Output of a DFT surrogate.

| compound | space group | case | theory | IP [eV] |
|---|---|---|---|---|
| CuSbTe2 | P6_3mc | (10-10)-oriented surface, from the bulk band edges | ML-r2SCAN+rVV10 | 4.62 |